## trigonal AgAs2Pt7Rh (P-31m, #162), neutral Vac(As) defect, As-rich limit
ML-DFT-r2SCAN results
defect formation energy: 2.30 eV

## Al21In2Cu7Sn (P63/mmc)
ML-DFT-r2SCAN results
shear modulus: 44.0 GPa

## gaspéite (nickel carbonate), Vac(O) defect
ML-DFT-HSE06 results
remark: further charges may be stable
transition level above valence band (0/-1): 4.66 eV

## trigonal potassium lutetium double phosphate (P-3, #147)
ML-r2SCANh results
remark: without LO-TO splitting
top optical phonon: 1155 cm-1

## triclinic CuNi3O6 (P1, #1)
ML-DFT-PBEsol results
shear modulus: 67 GPa

## trigonal Cu2HgI3Br (P31m, #157)
ML-r2SCAN+rVV10 results
estimated band gap: 0.56 eV

## orthorhombic Be4Zn2BSe7 (Imm2, #44)
ML-DFT-r2SCAN results
mean electron mass: 1.12 m_e

## tetragonal Al2SiTe (I-42d, #122), N(Te) defect
ML-r2SCAN+rVV10 with HSE06 band edges results
remark: further charges may be stable
transition level above valence band (0/-1): 0.01 eV

## ZnTe (001)–ScIr2 interface
ML-r2SCAN with HSE06 band edges results
remark: this method failed a lab check
electron barrier: 1.04 eV

## Na3As2Te4 (C2/c), (111) surface
ML-DFT-r2SCAN results
ionization energy: 4.71 eV

## hexagonal SrZnGeO4 (P6_3, #173)
ML-DFT-HSE06 results
estimated band gap: 4.73 eV

## monoclinic TaTi4Ge3Mo6 (Pc, #7), (010) facet
ML-DFT-r2SCAN results
work function: 4.28 eV